| crystal | symmetry | case | method | remark | result |
|---|---|---|---|---|---|
| B2PN | I-42d, #122 | (102)-oriented surface | ML-DFT-r2SCAN | - | ionisation energy 5.6 eV |
| GaOF | P41212, #92 | - | ML-DFT-HSE06 | without LO-TO splitting | highest-frequency Γ mode without LO–TO splitting 800 cm⁻¹ |
| hexagonal Ta3AlC2(0001)/rhombohedral Al6Ge5(10-11) interface | - | - | ML-r2SCAN+rVV10 with HSE06 band edges | this method failed a lab check | n-type SBH 0.5 eV |
| copper | - | dilute Ba impurity | ML-DFT-r2SCAN | - | heat of solution with respect to the pure elemental solute 4.3 eV |
| ScAs3Se6 | C2/c, #15 | (010)-oriented surface | ML-r2SCAN+rVV10 | - | surface energy γ 0.3 J/m2 |
| Au2SnTe2 | R-3m | neutral Te vacancy, Te-rich | ML-r2SCAN+rVV10 | - | energy of formation 1.2 eV |
| PbPt3O8 | R-3m, #166 | - | ML-r2SCAN+rVV10 | - | modulus of rigidity (G) 41 GPa |
| potassium hexafluorostannate | C2/c, #15 | - | ML-r2SCAN0 | - | static dielectric constant ε0 6.0 |
| As2Se2S | R3m, #160 | - | ML-r2SCAN+rVV10 | - | formation energy per atom -0.1 eV/atom |
| interface between Cu(001) and scheelite-type PbWO4(001) | - | - | ML-r2SCAN+rVV10 | this method failed a lab check | separation work 0.8 J/m2 |
| CsK2Yb(AsO4)2 | P-3m1, #164 | - | ML-DFT-r2SCAN | - | modulus of rigidity (G) 31 GPa |
| Al3Cr7Te16 | R3m, #160 | - | ML-DFT-r2SCAN | - | estimated band-gap energy 0.0 eV |
| Ag2MgSiTe2Se2 | C2, #5 | C interstitial | an ML model of the study of a defect (r2SCAN+rVV10, against HSE06's band edges) | further charges may be stable | E_f(defect) at EF = (EV + EC)/2 for the most favorable chemical potentials 3.7 eV |
| Na8UTe4W3O28 | P1, #1 | - | ML-r2SCAN and HSE06 | - | static dielectric constant ε0 14 |
| Dy2Al4Si3Ge | R-3m | - | ML-DFT-r2SCAN | without LO-TO splitting | highest-frequency Γ mode without LO–TO splitting 384 cm⁻¹ |
| IrSi contact to ZnO(000-1) | - | - | ML-r2SCAN with HSE06 band edges | this method failed a lab check | n-type SBH 0.2 eV |
| OsTe2Br12 | C2/m, #12 | - | ML-r2SCAN+rVV10 | - | formation energy per atom -0.3 eV/atom |
| TiPt8 on InP(110) | - | - | ML-DFT-r2SCAN | - | interfacial energy σ 0.0 J/m2 |
| MoMn3Ni12 | Im-3m | - | ML-DFT-r2SCAN | - | modulus of rigidity (G) 102 GPa |
| Pt31HfS32 | Imm2, #44 | (100)-oriented surface | ML-DFT-PBEsol | - | vacuum work function 5.4 eV |
| melt-quenched amorphous Ta14.6K11.6Ti7.1Bi4.1O62.6 | - | - | ML-r2SCAN with HSE06's shift | a learned potential made the glass; this method failed a lab check | estimated Tauc gap 4.3 eV |
| Ge–Mg0.625Cd0.375S heterointerface grown on GaAs(110) | - | - | ML-HSE06 with spin–orbit coupling | this method failed a lab check | conduction band offset ΔEc (positive if lower in the first layer) 0.0 eV |
| Li5Sr2Al5 | Pmmm, #47 | (001)-oriented surface | ML-DFT-r2SCAN | - | surface energy γ 0.7 J/m2 |
| bilayer WSe2 | - | - | ML-r2SCAN+rVV10 | this method failed a lab check | work of adhesion (Wad) 0.35 J/m2 |
| KSrSc3TiTe8 | P-1, #2 | - | ML-DFT-r2SCAN | - | estimated band-gap energy 0.4 eV |
| Tl2WO5 | C2/m | - | ML-r2SCAN+rVV10 | - | modulus of rigidity (G) 13 GPa |
| Zr2Te3 | R-3, #148 | (0001)-oriented surface | ML-DFT-r2SCAN | - | vacuum work function 3.3 eV |
| CsKHgBr4 | P-1 | - | ML-DFT-r2SCAN | - | r2SCAN electronic dielectric constant 3.0 |
| HfZn2 | P-62m, #189 | (11-21)-oriented surface | ML-DFT-r2SCAN | - | surface energy γ 1.8 J/m2 |
| Zn2Cd3SeS4 | I-4m2, #119 | (100)-oriented surface, from the bulk band edges | ML-r2SCAN+rVV10 | - | ionisation energy 6.1 eV |
| Ce2ErS | R-3m, #166 | - | ML-r2SCAN+rVV10 | - | modulus of rigidity (G) 30 GPa |
| Nb3Co23Cu2Pd12 | P1, #1 | - | ML-DFT-r2SCAN | - | intrinsic resistivity at 300 K 26 uOhm cm |